Neural-network predictions for possibly hypothetical materials.

* K10B3P3Se10S7 in #1: ML-r²SCAN+rVV10 and r²SCAN largest electromechanical coupling k_t² 1.63 %
* MgCoSnF6 in #147: ML-r²SCAN+U energy distance to the next-lowest conduction band with the same spin orientation 0.19 eV